# Estimates from a network trained on simulations for real and hypothetical materials (not calculations)

| Crystal | Space group | Method | Predicted band gap Eg [eV] |
|---|---|---|---|
| cubic Ba4CuSn4PS6 | Pm-3m | ML-DFT-r2SCAN | 0.00 |
| CaZrAs2 | P6/mmm | ML-DFT-r2SCAN | 0.00 |
| orthorhombic Co3B | Pnma | ML-DFT-r2SCAN | 0.00 |
| rhombohedral SrMo2SnAs6 | R-3 | ML-DFT-r2SCAN | 0.00 |